# Neural-network predictions for known or invented materials (not simulated directly)

Calculations on Ce1 Cl6 K1 Mg1 (P-31c) with ML-DFT-HSE06 yield a predicted band gap of 4.72 eV.
Calculations on Ba1 Mn3 S4 (Pnma) with ML-DFT-HSE06 yield a predicted band gap of 3.02 eV.
Calculations on Cs3 F8 Np1 (I4/mmm) with ML-DFT-HSE06 yield a predicted band gap of 3.01 eV.
Calculations on Al4 B4 Cd1 O14 Sr1 (P-1) with ML-DFT-HSE06 yield a predicted band gap of 5.86 eV.
With ML-DFT-HSE06, we obtain for Li3Ge3BiSb4Se12 (P4mm) a predicted band gap of 0.52 eV.
Calculations on N5 Ti3 (P4/nmm) with ML-DFT-HSE06 yield a predicted band gap of 0.00 eV.
With ML-DFT-HSE06, we obtain for Ga(N3)3 (R-3) a predicted band gap of 4.48 eV.
With ML-DFT-HSE06, we obtain for Ir1 La2 O5 (P21/c) a predicted band gap of 1.17 eV.
Calculations on H6 O4 Te10 (Fdd2) with ML-DFT-HSE06 yield a predicted band gap of 0.29 eV.
Calculations on Cl4 Co3 I2 O24 (R-3) with ML-DFT-HSE06 yield a predicted band gap of 3.69 eV.
With ML-DD-r2SCANH with spin-orbit coupling, we obtain for Ce1 Li1 O3 Rb1 (Cmcm) a predicted band gap of 5.39 eV.
Calculations on Pr1 Rb1 Te3 Zn1 (Cmcm) with ML-DFT-HSE06 (remark: 4f levels left out) yield a predicted band gap of 1.95 eV.
Calculations on Ag1 F48 Ge3 S8 (C2/m) with ML-DFT-HSE06 yield a predicted band gap of 1.79 eV.
With ML-DFT-HSE06, we obtain for Dy1 Hf3 O13 Pb1 Sb3 (Pnma) (remark: 4f levels left out) a predicted band gap of 3.32 eV.
Calculations on Au5 H1 K8 (I-4) with ML-DFT-HSE06 yield a predicted band gap of 0.00 eV.
Calculations on Al1 Ga2 La1 O1 P4 Zn1 (P3m1) with ML-DFT-HSE06 yield a predicted band gap of 1.79 eV.
Calculations on C12H13CuF2S4 (P-1) with ML-DFT-HSE06 yield a predicted band gap of 1.58 eV.
Calculations on Ba4 O24 Sn3 Th2 Ti5 (P-1) with ML-G0W0 with spin-orbit coupling yield a predicted band gap of 4.63 eV.
Calculations on CoGa2Se4 (R-3c) with ML-DFT-HSE06 yield a predicted band gap of 1.62 eV.
With ML-DFT-HSE06, we obtain for Bi1 Cl2 Dy1 La1 O4 Rb1 (Pmma) (remark: 4f levels left out) a predicted band gap of 4.40 eV.
With ML-DFT-HSE06, we obtain for KVSe3 (P1) a predicted band gap of 0.96 eV.
With ML-DFT-HSE06, we obtain for Al3 Mg3 P5 (P2/m) a predicted band gap of 1.62 eV.
With ML-DFT-HSE06, we obtain for Ir1 O6 Sr1 Zr1 (P312) a predicted band gap of 2.11 eV.
Calculations on LiPaUO6 (C2/m) with ML-DD-r2SCANH with spin-orbit coupling yield a predicted band gap of 4.02 eV.